Compound & Space group & Functional & Density [g/cm³] \\
\hline
V3MoO6 & Pmc2_1, orthorhombic & ML-r2SCAN meta-GGA & 5.51 \\
PbGd4Se3 & R-3m, rhombohedral & ML-r2SCAN+rVV10 & 8.48 \\
V2Co3Zn3 & Pmmm, orthorhombic & ML-r2SCAN meta-GGA & 8.01 \\
BAsO3S & R3 & ML-r2SCAN+rVV10 & 2.82 \\
DyHoSb & P4/nmm, tetragonal & ML-r2SCAN meta-GGA & 9.1 \\
CaRhIn & Pnma, orthorhombic & ML-r2SCAN meta-GGA & 6.59 \\
Ba2Al2Te5 & P1, triclinic & ML-r2SCANh & 4.73 \\
MgH4C4O6 & I222, orthorhombic & ML-r2SCAN meta-GGA & 2.12 \\
CaSr3(CO3)4 & R32, rhombohedral & ML-r2SCAN+rVV10 & 3.48 \\
PdTi7 & Fm-3m, cubic & ML-r2SCAN meta-GGA & 5.54 \\
Hf4As6SeS & Amm2 & ML-r2SCAN meta-GGA & 9.3 \\
Sr8Pt2Au3 & C2/m, monoclinic & ML-r2SCAN meta-GGA & 5.92 \\